Estimated by a model fitted to DFT

Task: estimate the ML-estimated HSE06 result for the 1NN complex of one Ge atom in place of a host Ga atom with an extra Be atom between lattice sites in monoclinic Ga2O3.
Answer: pair binding energy (Ge_Ga(+1) + Be_i(+2) → Ge_Ga–Be_i(+3)) -0.7 eV

Q: What does surrogate HSE06 give for the 1NN complex of Be occupying one Ga site with a single Se atom replacing N in wurtzite GaN?
A: The equilibrium binding energy at the valence band's top is 0.83 eV.

Q: What does ML-HSE06 give for the C_Si substitutional defect in the first coordination shell of one Te atom in place of a host N atom in β-Si3N4 (P63/m)?
A: The energy lowering upon pairing, C_Si(-2) + Te_N(-1) → C_Si–Te_N(-3) is 3.66 eV.

Q: What does estimated HSE06 give for the Al_Zr-Ta_Zr complex in HfZrO4 (Pc) (an ordered alloy)?
A: The complex binding energy for total charge +2 is 0.08 eV.

Q: What does estimated HSE06 give for Mg on Al's site next to Mo on Al's site in wurtzite AlN?
A: The stabilization energy of the pair in Mg_Al(-1) + Mo_Al(+3) → Mg_Al–Mo_Al(+2) is 1.47 eV.

Q: What does ML-predicted HSE06 give for Br on O's site next to Lu on Zn's site in wurtzite ZnO?
A: The energy gain upon Br_O(+1) + Lu_Zn(+1) → Br_O–Lu_Zn(+2) is -0.68 eV.

Q: What does ML-predicted HSE06 give for a nearest-neighbor pair of P substituting for Ga and Cu substituting for Ga in zinc-blende GaAs (F-43m)?
A: The binding energy (positive if they attract) (Cu_Ga(-2) + P_Ga(+2) → Cu_Ga–P_Ga(0)) is 1.21 eV.

Q: What does ML-predicted HSE06 give for substitutional La on the B sublattice next to a Na_i interstitial in bulk hexagonal BN?
A: The binding energy (positive if they attract) (Fermi level at the conduction band's bottom) is 1.87 eV.

Q: What does surrogate HSE06 give for the first-neighbour pair formed by Pd occupying one Si site and the Co_i defect in diamond cubic Si?
A: The complex binding energy with E_F at mid-gap is 0.68 eV.

Task: estimate the ML-HSE06 result for a Li_C substitution beside a Ge_Si substitution in 4H-SiC.
Answer: binding energy for E_F pinned at the valence band's top 0.41 eV

Q: What does ML-predicted HSE06 give for a complex of substitutional Ge on the Ga sublattice and a Zr_Zn substitution in crystalline InGaZnO4, with Ga and Zn ordered in rows?
A: The binding energy (positive if they attract) (Ge_Ga(+1) + Zr_Zn(+2) → Ge_Ga–Zr_Zn(+3)) is -0.54 eV.

Q: What does estimated HSE06 give for substitutional carbon on the zirconium sublattice next to an extra, interstitial oxygen atom in monoclinic ZrO2?
A: The binding energy of the -2 complex is 1.23 eV.